Machine-learning estimates, not calculations

LiZn(111)/Nb2AlC(0001)
functional: surrogate r²SCAN+rVV10
work of separation: 2.59 J/m²

Pt(110)/K(111)
functional: surrogate r²SCAN+rVV10
work of separation: 2.05 J/m²

WB2(0001)/YCu5(10-10)
functional: surrogate r²SCAN+rVV10
work of separation: 3.57 J/m²

NiAs(10-11)/CuGaS2(101)
functional: surrogate r²SCAN+rVV10
remark: this method failed a lab check: work of separation
work of separation: 1.26 J/m²

Ti5Si3(10-10)/Ni2Ge(001)
functional: surrogate r²SCAN+rVV10
work of separation: 4.78 J/m²

P63/mmc TaS2(0001) on Pm-3m NiAl(110)
functional: surrogate r²SCAN+rVV10
work of separation: 1.35 J/m²

Fm-3m Rh(110) on Fm-3m YB12(111)
functional: surrogate r²SCAN+rVV10
work of separation: 5.38 J/m²

cubic GeTe(100)/WSe2(0001)
functional: surrogate r²SCAN+rVV10
work of separation: 0.34 J/m²

Pb(001)/diamond-structured C(001) interface
functional: surrogate r²SCAN+rVV10
remark: this method failed its lab check
work of separation: 1.25 J/m²

Nb(110)/Zr2N2S(0001)
functional: surrogate r²SCAN+rVV10
remark: this method failed a lab check: work of separation
work of separation: 3.28 J/m²

NiSb(10-10)/Cu2ZnGeS4(001)
functional: surrogate r²SCAN+rVV10
remark: this method failed a lab check: work of separation
work of separation: 0.64 J/m²

Pd(100)/triclinic HfZrO4(101) [baddeleyite (-101)]
functional: surrogate r²SCAN+rVV10
remark: this method failed a lab check: work of separation
work of separation: 1.39 J/m²

Fm-3m KBr(100) on Pnma CaZrO3(010)
functional: surrogate r²SCAN+rVV10
work of separation: 0.43 J/m²

Hf2Si(101)/LuMg(110)
functional: surrogate r²SCAN+rVV10
work of separation: 2.7 J/m²

FeSn(0001)/Ti2AlN(0001)
functional: surrogate r²SCAN+rVV10
work of separation: 4.38 J/m²

BaSe3(100)/YVO4(100)
functional: surrogate r²SCAN+rVV10
work of separation: 0.39 J/m²

Pmmn Cu3Al(100) on F-43m BN(111)B
functional: surrogate r²SCAN+rVV10
remark: this method failed a lab check: work of separation
work of separation: 2.02 J/m²

HfSi(001)/YbSi2(10-11)
functional: surrogate r²SCAN+rVV10
work of separation: 1.86 J/m²

Cr(110)/TiS3(001)
functional: surrogate r²SCAN+rVV10
remark: this method failed a lab check: work of separation
work of separation: 3.47 J/m²

AgLaOS(001)/BiCuS2(001)
functional: surrogate r²SCAN+rVV10
work of separation: 0.85 J/m²

HfTe3(001)/hexagonal Co(0001)
functional: surrogate r²SCAN+rVV10
work of separation: 1.35 J/m²

Cs2O(0001)/hexagonal MoS2(0001)
functional: surrogate r²SCAN+rVV10
work of separation: 0.42 J/m²

AlB2-type YSi2(11-20)/PaAs2(001)
functional: surrogate r²SCAN+rVV10
work of separation: 1.03 J/m²

Ni3C(01-12)/Ti2AlN(0001)
functional: surrogate r²SCAN+rVV10
work of separation: 5.22 J/m²